Estimated by a model fitted to DFT

C (space group Fd-3m), B on C's site next to interstitial F / ML-predicted HSE06 (remark: shallow levels aren't counted) / transition level below conduction band (-1/-2) 3.62 eV
zinc-blende InP, Zn on In's site next to interstitial C / surrogate HSE06 / binding energy of the complex formed via Zn_In(-1) + C_i(0) → Zn_In–C_i(-1) 0.45 eV